compound & space group & theory & density of states at the Fermi energy [per eV per atom] \\
\hline
monoclinic Cs$_2$Ce$_2$PuSe$_6$ & C2/m & ML-r²SCAN & 1.01 \\
hexagonal NaRh$_3$Pt$_2$ & P6/mmm & ML-r²SCAN & 0.93 \\